# Machine-learning estimates for possibly hypothetical materials (not first-principles results)

With ML-r²SCAN, quasi-harmonic to first order, we obtain for CoNi₃Ga₈ (space group Pm-3m) a mean linear thermal expansion coefficient at 300 K from r2SCAN of 13.5 ×10⁻⁶ K⁻¹. With ML-r²SCAN, quasi-harmonic to first order, we obtain for Ba12Zr5ZnC3 (space group Fm-3m) a mean linear thermal expansion coefficient at 300 K from r2SCAN of 15.4 ×10⁻⁶ K⁻¹. With ML-DFT (r2SCAN), we obtain for Zr₂Sc₆Zn₄Ga₉Ge₃ (space group P1) a mean linear CTE at 300 K of 13.4 ×10⁻⁶ K⁻¹. With ML-DFT (r2SCAN), we obtain for BaY₂Zr₆N₉ (space group C2/m) a mean linear CTE at 300 K of 7.8 ×10⁻⁶ K⁻¹. Calculations on CrPdP (space group P-62m) with ML-r²SCAN, quasi-harmonic to first order yield a mean linear thermal expansion coefficient at 300 K from r2SCAN of 14.1 ×10⁻⁶ K⁻¹. Calculations on Sc₄CN₃ (space group Pm-3m) with ML-DFT (r2SCAN) yield a mean linear CTE at 300 K of 7.9 ×10⁻⁶ K⁻¹. Calculations on Cs₂PbO₂ (space group P-1) with ML-r²SCAN, quasi-harmonic to first order yield a mean linear thermal expansion coefficient at 300 K from r2SCAN of 24.2 ×10⁻⁶ K⁻¹. Calculations on Sc₅TiCu₆ (space group P1) with ML-r²SCAN, quasi-harmonic to first order yield a mean linear thermal expansion coefficient at 300 K from r2SCAN of 12.5 ×10⁻⁶ K⁻¹. With ML-r²SCAN, quasi-harmonic to first order, we obtain for Mg₃TaO₅ (space group P2/c) a mean linear thermal expansion coefficient at 300 K from r2SCAN of 9.2 ×10⁻⁶ K⁻¹. With ML-DFT (r2SCAN), we obtain for V₂O₅ (space group C2/c) a mean linear CTE at 300 K of 8.6 ×10⁻⁶ K⁻¹. With ML-r²SCAN+rVV10, quasi-harmonic to first order, we obtain for Th₃Ta (space group Pm-3m) a mean linear thermal expansion coefficient at 300 K from r2SCAN of 9.2 ×10⁻⁶ K⁻¹. Calculations on PtZnIn (space group F-43m) with ML-DFT (r2SCAN) yield a mean linear CTE at 300 K of 13.2 ×10⁻⁶ K⁻¹. Calculations on Gd₈Ti₃Bi₆Sb₃Pt₃ (space group F-43m) with ML-r²SCAN, quasi-harmonic to first order yield a mean linear thermal expansion coefficient at 300 K from r2SCAN of 10.3 ×10⁻⁶ K⁻¹. With ML-r²SCAN, quasi-harmonic to first order, we obtain for Ti₄AlC₅ (space group I4₁md) a mean linear thermal expansion coefficient at 300 K from r2SCAN of 6.6 ×10⁻⁶ K⁻¹. With ML-r²SCAN, quasi-harmonic to first order, we obtain for Al₃In₂GaSn₃O₁₅ (space group P-1) a mean linear thermal expansion coefficient at 300 K from r2SCAN of 4.7 ×10⁻⁶ K⁻¹. With ML-DFT (r2SCAN), we obtain for TaCuP₂ (space group I-42d) a mean linear CTE at 300 K of 5.9 ×10⁻⁶ K⁻¹. With ML-r²SCAN, quasi-harmonic to first order, we obtain for MgBeSi₂As₄ (space group I-4) a mean linear thermal expansion coefficient at 300 K from r2SCAN of 5.4 ×10⁻⁶ K⁻¹. With ML-DFT (r2SCAN), we obtain for CaAg₃Zn₂ (space group Cmcm) a mean linear CTE at 300 K of 19.9 ×10⁻⁶ K⁻¹. With ML-DFT (r2SCAN), we obtain for Co3B2 (space group P4/mbm) a mean linear CTE at 300 K of 8.7 ×10⁻⁶ K⁻¹. Calculations on CePt₄Ga (space group Cmmm) with ML-r²SCAN, quasi-harmonic to first order yield a mean linear thermal expansion coefficient at 300 K from r2SCAN of 10.1 ×10⁻⁶ K⁻¹. With ML-DFT (r2SCAN), we obtain for AgCu₂SbS₄ (space group I-42m) a mean linear CTE at 300 K of 10.7 ×10⁻⁶ K⁻¹. Calculations on ZrCo₂Ni (space group Cmcm) with ML-DFT (r2SCAN) yield a mean linear CTE at 300 K of 10.7 ×10⁻⁶ K⁻¹. With ML-r²SCAN, quasi-harmonic to first order, we obtain for Cu₃In (space group Pm-3m) a mean linear thermal expansion coefficient at 300 K from r2SCAN of 19.2 ×10⁻⁶ K⁻¹. With ML-r²SCAN+rVV10, we obtain for GaSbP₂ (space group F-43m) a mean linear CTE at 300 K of 5.7 ×10⁻⁶ K⁻¹. Calculations on Si₃IrRh₃Se (space group Cc) with ML-r²SCAN, quasi-harmonic to first order yield a mean linear thermal expansion coefficient at 300 K from r2SCAN of 7.4 ×10⁻⁶ K⁻¹. Calculations on Mg₄SiAg₈Sn₃Se₁₆ (space group I-4) with ML-DFT (r2SCAN) yield a mean linear CTE at 300 K of 6.0 ×10⁻⁶ K⁻¹. Calculations on CeAl2ZnMoN5 (space group P-1) with ML-DFT (r2SCAN) yield a mean linear CTE at 300 K of 5.4 ×10⁻⁶ K⁻¹. Calculations on Li₄FeCoN₂ (space group P-3m1) with ML-r²SCAN, quasi-harmonic to first order yield a mean linear thermal expansion coefficient at 300 K from r2SCAN of 20.3 ×10⁻⁶ K⁻¹. Calculations on Cd₂ZrO₄ (space group C2/m) with ML-r²SCAN, quasi-harmonic to first order yield a mean linear thermal expansion coefficient at 300 K from r2SCAN of 6.4 ×10⁻⁶ K⁻¹. Calculations on MnCO3 (space group Cm) with ML-r²SCAN, quasi-harmonic to first order yield a mean linear thermal expansion coefficient at 300 K from r2SCAN of 9.9 ×10⁻⁶ K⁻¹. With ML-DFT (r2SCAN), we obtain for AgGaTe₂ (space group R-3m) a mean linear CTE at 300 K of 23.7 ×10⁻⁶ K⁻¹. Calculations on Ga₅Sb₂As₂P (space group Pc) with ML-r²SCAN+rVV10, quasi-harmonic to first order yield a mean linear thermal expansion coefficient at 300 K from r2SCAN of 6.5 ×10⁻⁶ K⁻¹.